Output of a DFT surrogate for known or invented materials (not first-principles results).

SbIn(BO<sub>3</sub>)<sub>2</sub> (C2), (11-1)-oriented surface
functional: ML-r2SCAN meta-GGA
E<sub>surf</sub>: 0.6 J/m2

Ti<sub>2</sub>Ir<sub>2</sub>BiAs (Pm), substitutional Ge impurity at the As site, at the defect's most favorable μ limit
functional: ML-r²SCAN with HSE06 band edges
remark: further charges may be stable
defect formation enthalpy with the Fermi energy at midgap: -0.4 eV

NbV<sub>3</sub> (P4/mmm)
functional: ML-r2SCAN meta-GGA
electron-phonon resistivity at 300 K: 45 μΩ cm

Sc<sub>3</sub>ZrBi<sub>4</sub> (P-3m1)
functional: ML-r²SCAN+rVV10
estimated band gap E<sub>g</sub>: 0.0 eV

NbC (001)/Pt (111) interface
functional: ML-r²SCAN+rVV10
remark: this method failed a lab check
work of separation W<sub>sep</sub>: 3.3 J/m2

β-(Al<sub>0.375</sub>Ga<sub>0.625</sub>)<sub>2</sub>O<sub>3</sub>/β-(In<sub>0.125</sub>Ga<sub>0.875</sub>)<sub>2</sub>O<sub>3</sub> on β-In<sub>0.25</sub>Ga<sub>1.75</sub>O<sub>3</sub>(001)
functional: an ML model of a dielectric-dependent hybrid with spin–orbit coupling
remark: this method failed a lab check
CBO (β-In<sub>0.25</sub>Ga<sub>1.75</sub>O<sub>3</sub> − β-Al<sub>0.75</sub>Ga<sub>1.25</sub>O<sub>3</sub>): -0.7 eV

EuSn (Cmcm)
functional: ML-r2SCAN meta-GGA
plasma frequency ω<sub>p</sub>: 2.4 eV

a-WAlH (atomic ratio W:Al:H = 58:25:17, mass density 1.916 g cm⁻³)
functional: ML-r²SCAN+rVV10
remark: a learned potential made the glass
energy of formation ΔE<sub>f</sub>: 0.3 eV atom⁻¹

HgCd2Si3As6 (Pna21), (010) surface
functional: ML-r2SCAN meta-GGA
ionization potential: 5.3 eV

ordered LiTa<sub>0.75</sub>Nb<sub>0.25</sub>O<sub>3</sub> (R3), substitutional Zn impurity at the Ta site
functional: ML-HSE06 hybrid DFT
remark: further charges may be stable
charge-state transition level (+1/0) referenced to the VBM: 1.1 eV

a-SiB<sub>0.607</sub>C<sub>0.536</sub>N<sub>1.429</sub> (mass density 2.899 g cm⁻³)
functional: ML-r²SCAN+rVV10
remark: a learned potential made the glass
Young's modulus: 286 GPa

Ca7GeN6 (Pbcn), N vacancy
functional: ML-HSE06 hybrid DFT
remark: further charges may be stable
charge-state transition level (+1/0) referenced to the VBM: 2.7 eV

ScNiSb (110) on a tetragonal BaTiO<sub>3</sub> (110) substrate, lattice match 2
functional: ML-r²SCAN+rVV10 with HSE06 band edges
VBO (ScNiSb − BaTiO<sub>3</sub>): 3.4 eV

a-Si<sub>22.7</sub>Ti<sub>10.7</sub>O<sub>66.7</sub>
functional: ML-r2SCAN meta-GGA
remark: a learned potential made the glass
per-atom formation energy: -2.9 eV atom⁻¹

PbFCl-type NdSF, (001)-oriented surface, from the bulk band edges
functional: ML-r2SCAN meta-GGA
remark: 4f levels left out
ionization potential: 6.7 eV

Li<sub>4</sub>Ba<sub>6</sub>Mg<sub>2</sub>NF<sub>17</sub> (P4/mmm)
functional: ML-r2SCAN meta-GGA
effective mass of electrons: 0.8 m_e

Zr3Co8Si5 (Pm-3m)
functional: ML-r2SCAN meta-GGA
shear modulus: 109 GPa

ZrTe<sub>2</sub> (0001)/SrTiO<sub>3</sub> (110) junction
functional: ML-r²SCAN+rVV10
remark: this method failed a lab check
work of separation W<sub>sep</sub>: 0.3 J/m2

CaPd3B (P21/m)
functional: ML-r²SCAN, quasi-harmonic to first order
mean linear thermal expansion coefficient at 300 K from r2SCAN: 13 ppm/K

Y<sub>5</sub>Si<sub>3</sub> on β-Ga<sub>2</sub>O<sub>3</sub> (100)
functional: ML-r²SCAN with HSE06 band edges
remark: this method failed a lab check
n-type SBH: 0.1 eV

La6Fe10CuGe9 (P4/mmm)
functional: ML-r2SCAN meta-GGA
remark: without LO-TO splitting
top zone-centre optical mode: 257 1/cm

Mn<sub>2</sub>Rh<sub>3</sub>As (P-3m1)
functional: ML-r2SCAN meta-GGA
bulk modulus K: 190 GPa

a-PtS (atomic ratio Pt:S = 26:74)
functional: an ML model of a learned potential
density (d): 3.2 g/cc

RaSi<sub>7</sub>P<sub>10</sub> (P1)
functional: ML-r²SCAN+rVV10
mean κ<sub>lat</sub> at 300 K with no phonon–isotope scattering (r2SCAN phonon BTE): 6 W/mK